| crystal | method | remark | VBO (film relative to the substrate) [eV] |
|---|---|---|---|
| Ca$_2$ZnN$_2$(001) (I4/mmm)/InGaO$_3$(11$\bar{2}$0) (P6$_3$/mmc) | ML-r2SCAN+rVV10 with HSE06 band edges | - | 2.52 |
| R32 Ga7Te10(01-12) on P-4m2 InGaAs2(100) [zincblende (110)], fit 2 | ML-r2SCAN+rVV10 with HSE06 band edges | - | -0.23 |
| BaZnO$_2$(10$\bar{1}$0) (P3$_1$21)/FeGaSb$_2$(100) (P$\bar{4}$m2) [zincblende (110)] | ML-r2SCAN+rVV10 with HSE06 band edges | - | -2.32 |
| MgTe$_2$O$_5$(001) (Pbcn)/NaCl(110) (Fm$\bar{3}$m) | ML-r2SCAN+rVV10 with HSE06 band edges | - | 2.05 |
| SnS(100) (Pnma)/Ga$_2$AsP(100) (P$\bar{4}$m2) [zincblende (110)] | ML-r2SCAN+rVV10 with HSE06 band edges | - | -0.09 |
| BiGaO$_3$(001) (Pcca)/Bi$_2$GeO$_5$(100) (Cmc2$_1$), fit 2 | ML-r2SCAN+rVV10 with HSE06 band edges | - | 0.86 |
| F-43m SiGe(110) on Pnma GdGaO3(100) | ML-r2SCAN+rVV10 with HSE06 band edges | 4f levels left out | 4.41 |
| P4/nmm LaSF(101) on F-43m AlSb(110) | ML-r2SCAN+rVV10 with HSE06 band edges | - | -2.25 |
| MgTe$_2$(100) (Pa$\bar{3}$)/Nd$_2$O$_2$Se(0001) (P$\bar{3}$m1) | ML-r2SCAN+rVV10 with HSE06 band edges | 4f levels left out | 0.17 |
| SrF$_2$(110) (Fm$\bar{3}$m)/CoSb$_3$(110) (Im$\bar{3}$) | ML-r2SCAN+rVV10 with HSE06 band edges | - | -5.58 |
| MgF$_2$(101) (P4$_2$/mnm)/TeO$_2$(110) (P4$_1$2$_1$2) | ML-r2SCAN+rVV10 with HSE06 band edges | - | -3.52 |
| Ca$_3$PN(110) (Pm$\bar{3}$m)/BiGaO$_3$(100) (Pcca) | ML-r2SCAN+rVV10 with HSE06 band edges | - | 2.42 |
| P-3m1 SrZn2As2(0001) on Cmce Bi2TeO6(010) | ML-r2SCAN+rVV10 with HSE06 band edges | - | 2.44 |
| ScTaO$_4$(110) (P2/c)/KMgF$_3$(110) (Pm$\bar{3}$m) | ML-r2SCAN+rVV10 with HSE06 band edges | - | 2.48 |
| KLaO$_2$(10$\bar{1}$4) (R$\bar{3}$m)/TaRuSb(110) (F$\bar{4}$3m) | ML-r2SCAN+rVV10 with HSE06 band edges | - | -3.10 |
| Pnma Sb2Se3(100) on P42/mmc PtS(101) | ML-r2SCAN+rVV10 with HSE06 band edges | - | -0.24 |
| Mg$_3$Sb$_2$(10$\bar{1}$1) (P$\bar{3}$m1)/RbCl(100) (Fm$\bar{3}$m) | ML-r2SCAN+rVV10 with HSE06 band edges | - | 4.86 |
| I-42d AgAlS2(101) on Cmcm InPO4(011) | ML-r2SCAN+rVV10 with HSE06 band edges | - | 2.29 |
| SiS$_2$(100) (Ibam)/KPrS$_2$(0001) (R$\bar{3}$m) | ML-r2SCAN+rVV10 with HSE06 band edges | 4f levels left out | -3.33 |
| MgF$_2$(100) (P4$_2$/mnm)/BP(110) (F$\bar{4}$3m) | ML-r2SCAN+rVV10 with HSE06 band edges | - | -6.30 |
| P3221 SiO2(01-11) on F-43m HfPdSn(110) | ML-r2SCAN+rVV10 with HSE06 band edges | - | -4.48 |
| P63/mmc InGaO3(0001) on R-3m Ba3P2O8(0001) | ML-r2SCAN+rVV10 with HSE06 band edges | - | -2.78 |
| LiC(011) (Immm)/Si(100) (Fd$\bar{3}$m), fit 2 | ML-r2SCAN+rVV10 with HSE06 band edges | - | -3.05 |
| CaO(100) (Fm$\bar{3}$m)/SrMoO$_4$(001) (I4$_1$/a) | ML-r2SCAN+rVV10 with HSE06 band edges | - | 2.02 |